{"compound": "Cu2HgBi2Cl5", "space_group": "Cm, #8", "system": "point defect Nd_Hg", "method": "ML-r²SCAN with HSE06 band edges", "remark": "further charges may be stable; 4f levels left out", "transition level above valence band (+1/0) [eV]": 1.1}
{"compound": "Ba2GaNbO6", "space_group": "Fm-3m, #225", "system": "point defect Si_Ga", "method": "ML-r²SCAN with HSE06 band edges", "remark": "further charges may be stable", "transition level above valence band (+1/0) [eV]": 4.1}
{"compound": "NiP2Se6", "space_group": "Cc, #9", "system": "point defect Ni_i", "method": "ML-DD-RSH-CAM", "remark": "further charges may be stable", "transition level above valence band (+1/0) [eV]": 0.7}
{"compound": "Ba2HfS4", "space_group": "P2_1/m, #11", "system": "point defect Sb_Hf", "method": "ML-HSE06", "remark": "further charges may be stable", "transition level above valence band (+1/0) [eV]": 1.9}
{"compound": "Ca3AsCl3", "space_group": "Pm-3m, #221", "system": "point defect Sn_As", "method": "ML-HSE06", "remark": "further charges may be stable", "transition level above valence band (+1/0) [eV]": 0.5}
{"compound": "Ca3Y2Si3O12", "space_group": "P1, #1", "system": "point defect F_O", "method": "ML-DD-RSH-CAM", "remark": "further charges may be stable", "transition level above valence band (+1/0) [eV]": 7.4}
{"compound": "barium magnesium fluoride (BaMgF4)", "space_group": "Cmc2_1, #36", "system": "point defect S_F", "method": "ML-r²SCAN with HSE06 band edges", "remark": "further charges may be stable", "transition level above valence band (+1/0) [eV]": 3.4}
{"compound": "RbBSe3", "space_group": "P2_1/c, #14", "system": "point defect Sb_Se", "method": "ML-r²SCAN+rVV10 with HSE06 band edges", "remark": "further charges may be stable", "transition level above valence band (+1/0) [eV]": 0.6}
{"compound": "HgCdS2", "space_group": "Pna21", "system": "interstitial H", "method": "ML-DD-RSH-CAM", "remark": "further charges may be stable", "transition level above valence band (+1/0) [eV]": 1.7}
{"compound": "TiSiO4", "space_group": "Cmmm", "system": "Nb on Ti's site", "method": "ML-HSE06", "remark": "further charges may be stable", "transition level above valence band (+1/0) [eV]": 2.7}
{"compound": "Sr2RuIO6", "space_group": "P2_1/c, #14", "system": "point defect Sr_I", "method": "ML-DD-RSH-CAM", "remark": "further charges may be stable", "transition level above valence band (+1/0) [eV]": 1.0}
{"compound": "Cs2CdSnSe4", "space_group": "C2/c", "system": "Cd on Cs's site", "method": "ML-r²SCAN with HSE06 band edges", "remark": "further charges may be stable", "transition level above valence band (+1/0) [eV]": 1.3}
{"compound": "Ca2ZnO3", "space_group": "Cmc2_1, #36", "system": "point defect Li_Ca", "method": "ML-HSE06", "remark": "further charges may be stable", "transition level above valence band (+1/0) [eV]": 0.5}
{"compound": "MgZnSe2", "space_group": "Pmc21", "system": "Br on Se's site", "method": "ML-r²SCAN with HSE06 band edges", "remark": "further charges may be stable", "transition level above valence band (+1/0) [eV]": 3.0}
{"compound": "BaLa2ZnO5", "space_group": "I4/mcm, #140", "system": "point defect Li_Zn", "method": "ML-r²SCAN with HSE06 band edges", "remark": "further charges may be stable", "transition level above valence band (+1/0) [eV]": 0.5}
{"compound": "LuY3O6", "space_group": "C2", "system": "Pd on Lu's site", "method": "ML-r²SCAN with HSE06 band edges", "remark": "further charges may be stable", "transition level above valence band (+1/0) [eV]": 1.8}